Estimates, from a fitted model

Columns: ML-estimated energy gap [eV]; ML-estimated formation enthalpy [eV/at.]; ML-estimated total thermal conductivity [W/(m K)]; ML-estimated high-frequency dielectric constant; ML-estimated Debye temperature θ_D [kelvins]
GdO₈S₂V is 2.9, -2.26, 2.45, 3.33, 380
TeMo2S3 is 1.6, -0.80, 23.5, 13.6, 280
Cs₅GaSe₃.₆₈Te₀.₃₂ is 2.7, -1.31, 0.499, 3.82, 120
Rb₂AgAs₂.₅P₀.₅Se₆ is 1.7, -0.50, 0.445, 6.4, 150
GeCu₂Se₀.₇O₂.₃ [Imm2, #44] is 1.6, -0.97, 1.49, 6.3, 300
Tl3V0.9Nb0.1Se4 is 1.4, -0.52, 0.288, 8.3, 130
BaNa₀.₈₆Li₁.₁₄Si₂O₆ is 6.6, -3.03, 1.46, 2.68, 450
FO₂Sb is 3.6, -1.76, 11.1, 3.24, 400
Li₀.₁Ni₀.₉O is 3.8, -1.33, 12.7, 4.92, 600
Eu2HgS5 is 1.6, -1.47, 1.52, 7.8, 210
Ca2ZrMoO6 is 1.3, -3.10, 3.64, 4.70, 560
BiCuO₄Ti is 1.9, -1.99, 1.29, 5.8, 330
Mg2PBr7 is 3.7, -1.21, 1.06, 3.74, 150
Sr₀.₉₄Ba₀.₀₆O₂H₂ is 6.0, -2.00, 5.2, 2.69, 340
Mg₀.₁Mn₀.₉SiN₂ is 3.7, -1.06, 11.7, 4.98, 700
Ag₂GeHgTe₄ is 0.39, -0.11, 0.67, 12.9, 150
In₀.₈₆Ga₀.₁₄P is 1.5, -0.37, 14.3, 9.3, 320
Ni₃Rb₂Se₄ is 0.9, -0.72, 1.55, 6.3, 160
KSe₂Tl₃ is 1.0, -0.60, 0.55, 8.1, 110
In₆S₁₂Se₄Te₂Zn₃ is 2.1, -0.60, 0.81, 6.6, 220
Ca₂CuO₆Te [I4/m, #87] is 2.7, -2.16, 3.27, 3.99, 450
NaSe₂Ti is 0.8, -1.38, 1.45, 7.7, 280
Cu10Si16(B2O17)3 is 3.8, -2.50, 4.97, 2.73, 560
Ag₀.₀₄Cu₂.₀₅Zn₁.₀₆Ge₀.₉₅Se₄ is 1.4, -0.45, 2.68, 8.9, 260